Estimates for ideal, clean interfaces

{"formula": "TiSi2(010) (Cmcm) grown on Li(111) (Im-3m)", "xc": "estimated r²SCAN+rVV10", "work of separation [J/m²]": 2.29}
{"formula": "MoSi2(101) (molybdenum disilicide structure)–Ag(001) interface", "xc": "estimated r²SCAN+rVV10", "remark": "this method has passed no lab check, and failed one on pairs that react", "work of separation [J/m²]": 2.37}
{"formula": "MoS2(0001) (R3m) grown on SrSe(100) (Fm-3m)", "xc": "estimated r²SCAN+rVV10", "work of separation [J/m²]": 0.32}
{"formula": "TiC(100) (Fm-3m) grown on ZnGeP2(110) (I-42d)", "xc": "estimated r²SCAN+rVV10", "remark": "this method failed a lab check: work of separation", "work of separation [J/m²]": 1.09}